# Values estimated by a neural network for known or invented materials (not simulated directly)

Within ML-r2SCAN on a learned potential's paths, Bi migration by the vacancy mechanism in Bi6Ge4O17 [P-1] (charge: 3, path: the easiest) is found to have a migration barrier of 1.86 eV. Within ML-r2SCAN meta-GGA, Ca₂La₂O₅ [No. 2] is found to have a hole mass of 3.04 m_e. Within ML-r2SCAN meta-GGA, Ba₂FNaO₂ [No. 166] is found to have a static permittivity of 20.5. V₃Pt on an a-Al₂O₃ substrate, with 7 O/nm² at the interface was studied in ML-r2SCAN meta-GGA (remark: a learned potential made the glass; this method failed a lab check), where its effective work function equals 4.76 eV. GaLu₂N₃(100) [No. 15] was studied in ML-r2SCAN meta-GGA, where its ionization potential equals 3.84 eV. Within ML-HSE06 hybrid DFT, As₂CuPd₃ [No. 72] is found to have a predicted band gap of 0.00 eV. The (Sn_Cu + Cu_Sn) defect complex in half-Heusler CuMgSn (charge: 0) was studied in ML-r2SCAN meta-GGA, where its energy to exchange two nearby atoms equals 1.59 eV. La₃RbTe₄ [No. 164] was studied in ML-r2SCAN meta-GGA, where its shear modulus equals 18.2 GPa. the AlN (101̄0) (P6₃mc)/XeF₂ (101) (I4/mmm) interface was studied in ML-r2SCAN+rVV10 with HSE06 band edges, where its valence offset (film less substrate) equals 0.73 eV. Within ML-r2SCAN+rVV10, YCu₅ (0001) (P6/mmm) deposited on SnO₂ (100) (P4₂/mnm) (remark: this method failed a lab check) is found to have a work of separation of 2.89 J/m². Cs4CaSn4Hg3Cl20 [Imm2] was studied in ML-r2SCAN+rVV10, where its energy of formation equals -1.55 eV per atom. Within an ML model of a learned potential, a-SiO₂–Al₂O₃–Y₂O₃ (78.8 mol% SiO₂, 15.8 mol% Al₂O₃, 5.5 mol% Y₂O₃) is found to have a density of 2.57 g/cm³.